crystal; space group; functional; result
Hf6Zn; R-3; ML-r²SCAN; volume 21.2 Å³ per atom
ScYTeO6; P-31c; ML-r2SCAN+U; electron mass (in the ab plane) 1.07 m_e
La2PtH4; Pnma; ML-r²SCAN; Debye temperature of the mean phonon frequency 1034 K
Sr2NiNpN4; Fmm2; ML-r²SCAN; distance to the next conduction band of its spin 0.06 eV
V3GaIr4; Cmmm; ML-r²SCAN; highest plasma frequency 4.24 eV
RuMo4Al3; P4/mmm; ML-r²SCAN; states at Fermi level 0.555 per eV per atom
Ba4NiIn2; I4/mmm; ML-r²SCAN; reflectance (650 nm) 50.1 %
La2Au3Ga6; P-62m; ML-r²SCAN; states at Fermi level 0.509 per eV per atom